Within ML-r2SCAN+rVV10 with HSE06 band edges, SiO<sub>2</sub>(101) (α-cristobalite type) covered by Pb(111) is found to have a φ<sub>Bn</sub> of 3.36 eV. Within ML-r2SCAN+rVV10 with HSE06 band edges, SrO-terminated cubic perovskite-structured SrTiO<sub>3</sub>(001) covered by Bi(0001) is found to have a φ<sub>Bn</sub> of 2.10 eV.